Mg6SbAsN2 [P63/mmc], interstitial Mg, in the growth that favours it most by ML-r2SCAN+rVV10 with HSE06 band edges (remark: further charges may be stable) → defect formation energy E^f for a mid-gap Fermi level 2.1 eV
BeSi$_{3}$As$_{2}$ [#119], Ag$_{\mathrm{i}}$ defect by an ML model of the study of a defect (r2SCAN, against HSE06's band edges) (remark: further charges may be stable) → mid-gap defect formation energy in the most favourable chemical-potential limit 2.3 eV
Te$_{3}$SeO$_{8}$ [#2], La$_{\mathrm{O}}$ defect, in the growth that favours it most by ML-r2SCAN+rVV10 with HSE06 band edges (remark: further charges may be stable) → defect formation energy E^f for a mid-gap Fermi level 4.3 eV
MgTa2O6 [P42/mnm], Ga on Mg's site, in the growth that favours it most by ML-r2SCAN with HSE06 band edges (remark: further charges may be stable) → defect formation energy E^f for a mid-gap Fermi level -1.0 eV
LiLa3SiS7 [P63], P on S's site by an ML model of the study of a defect (r2SCAN, against HSE06's band edges) (remark: further charges may be stable) → mid-gap defect formation energy in the most favourable chemical-potential limit 1.1 eV
SnS$_{2}$ (stannic sulfide) [#122], Al$_{\mathrm{Sn}}$ defect by an ML model of the study of a defect (r2SCAN, against HSE06's band edges) (remark: further charges may be stable) → mid-gap defect formation energy in the most favourable chemical-potential limit 0.5 eV
MgZrO$_{3}$ (magnesium zirconium trioxide) [#62], V$_{\mathrm{Zr}}$ defect, in the growth that favours it most by ML-r2SCAN with HSE06 band edges (remark: further charges may be stable) → defect formation energy E^f for a mid-gap Fermi level 2.3 eV
Li$_{4}$P$_{2}$S$_{6}$ (lithium hexathiohypodiphosphate) [#164], Si$_{\mathrm{S}}$ defect, in the growth that favours it most by ML-r2SCAN with HSE06 band edges (remark: further charges may be stable) → defect formation energy E^f for a mid-gap Fermi level 3.2 eV
AlGeTe [P-3m1], Te vacancy, in the growth that favours it most by ML-r2SCAN with HSE06 band edges (remark: further charges may be stable) → defect formation energy E^f for a mid-gap Fermi level 2.1 eV
GeAsS [#52], F$_{\mathrm{S}}$ defect, in the growth that favours it most by ML-r2SCAN+rVV10 with HSE06 band edges (remark: further charges may be stable) → defect formation energy E^f for a mid-gap Fermi level 1.3 eV
Ge4TeSe3 [Pmn21], Sb on Te's site by an ML model of the study of a defect (r2SCAN+rVV10, against HSE06's band edges) (remark: further charges may be stable) → mid-gap defect formation energy in the most favourable chemical-potential limit 0.3 eV
Ag2Bi2Te3Se [C2], interstitial H, in the growth that favours it most by ML-r2SCAN+rVV10 with HSE06 band edges (remark: further charges may be stable) → defect formation energy E^f for a mid-gap Fermi level 1.4 eV
SrSbO$_{2}$Cl [#63], Sb$_{\mathrm{Sr}}$ defect, in the growth that favours it most by ML-r2SCAN with HSE06 band edges (remark: further charges may be stable) → defect formation energy E^f for a mid-gap Fermi level 0.6 eV
NaHgI$_{3}$ [#82], Si$_{\mathrm{I}}$ defect by an ML model of the study of a defect (r2SCAN+rVV10, against HSE06's band edges) (remark: further charges may be stable) → mid-gap defect formation energy in the most favourable chemical-potential limit 3.0 eV
Ca2PtSnO6 [P21/c], Cl on O's site, in the growth that favours it most by ML-r2SCAN with HSE06 band edges (remark: further charges may be stable) → defect formation energy E^f for a mid-gap Fermi level 2.9 eV
Ba$_{2}$Y(CO$_{3}$)$_{2}$F$_{3}$ [#60], Dy$_{\mathrm{Y}}$ defect, in the growth that favours it most by ML-r2SCAN with HSE06 band edges (remark: further charges may be stable) → defect formation energy E^f for a mid-gap Fermi level 0.1 eV
Zn$_{4}$O(AsO$_{4}$)$_{2}$ [#14], Al$_{\mathrm{Zn}}$ defect, in the growth that favours it most by ML-r2SCAN with HSE06 band edges (remark: further charges may be stable) → defect formation energy E^f for a mid-gap Fermi level -0.2 eV
LaOF (lanthanum oxide fluoride) [#129], Ba$_{\mathrm{La}}$ defect, in the growth that favours it most by ML-r2SCAN with HSE06 band edges (remark: further charges may be stable) → defect formation energy E^f for a mid-gap Fermi level -0.1 eV
C$_{2}$H$_{6}$Ag$_{2}$N$_{12}$ [#15], Be$_{\mathrm{i}}$ defect by an ML model of the study of a defect (r2SCAN, against HSE06's band edges) (remark: further charges may be stable) → mid-gap defect formation energy in the most favourable chemical-potential limit 3.6 eV
Mg3TeSe2 [Cc], Nd on Mg's site, in the growth that favours it most by ML-r2SCAN+rVV10 with HSE06 band edges (remark: further charges may be stable) → defect formation energy E^f for a mid-gap Fermi level 0.8 eV
Sr$_{3}$Y$_{2}$O$_{6}$ [#139], In$_{\mathrm{Y}}$ defect, in the growth that favours it most by ML-r2SCAN with HSE06 band edges (remark: further charges may be stable) → defect formation energy E^f for a mid-gap Fermi level 0.1 eV
Sc$_{2}$Te$_{3}$ (scandium sesquitelluride) [#70], Co$_{\mathrm{Sc}}$ defect, in the growth that favours it most by ML-r2SCAN+rVV10 with HSE06 band edges (remark: further charges may be stable) → defect formation energy E^f for a mid-gap Fermi level 1.0 eV
Cu2CdGeSeS3 [Cm], interstitial H by an ML model of the study of a defect (r2SCAN, against HSE06's band edges) (remark: further charges may be stable) → mid-gap defect formation energy in the most favourable chemical-potential limit 1.6 eV
AlInTe$_{5}$As$_{2}$S [#9], In$_{\mathrm{i}}$ defect, in the growth that favours it most by ML-r2SCAN+rVV10 with HSE06 band edges (remark: further charges may be stable) → defect formation energy E^f for a mid-gap Fermi level 1.6 eV
ZnS (zinc monosulfide) [#186], N$_{\mathrm{S}}$ defect, in the growth that favours it most by ML-r2SCAN with HSE06 band edges (remark: further charges may be stable) → defect formation energy E^f for a mid-gap Fermi level 1.5 eV
TbSF [#129], Zr$_{\mathrm{Tb}}$ defect, in the growth that favours it most by ML-r2SCAN with HSE06 band edges (remark: further charges may be stable) → defect formation energy E^f for a mid-gap Fermi level -0.1 eV
LaTaO$_{4}$ (lanthanum orthotantalate) [#13], W$_{\mathrm{Ta}}$ defect, in the growth that favours it most by ML-r2SCAN with HSE06 band edges (remark: further charges may be stable) → defect formation energy E^f for a mid-gap Fermi level -0.5 eV
β-aluminium trifluoride, O$_{\mathrm{F}}$ defect, in the growth that favours it most by ML-r2SCAN with HSE06 band edges (remark: further charges may be stable) → defect formation energy E^f for a mid-gap Fermi level 1.8 eV
B3 zinc monoxide, Al$_{\mathrm{Zn}}$ defect by an ML model of the study of a defect (r2SCAN, against HSE06's band edges, with one trapped carrier's self-interaction removed) (remark: further charges may be stable) → mid-gap defect formation energy in the most favourable chemical-potential limit -1.1 eV
Sr$_{2}$Zn$_{2}$O$_{2}$SeS [#156], Ga$_{\mathrm{Sr}}$ defect, in the growth that favours it most by ML-r2SCAN with HSE06 band edges (remark: further charges may be stable) → defect formation energy E^f for a mid-gap Fermi level 1.9 eV
AgBi$_{2}$TlTe$_{5}$ [#36], Bi$_{\mathrm{Ag}}$ defect, in the growth that favours it most by ML-r2SCAN with HSE06 band edges (remark: further charges may be stable) → defect formation energy E^f for a mid-gap Fermi level 0.5 eV
Ba$_{3}$Sc$_{3}$GaRh$_{2}$O$_{12}$ [#1], H$_{\mathrm{i}}$ defect by an ML model of the study of a defect (r2SCAN, against HSE06's band edges) (remark: further charges may be stable) → mid-gap defect formation energy in the most favourable chemical-potential limit 1.3 eV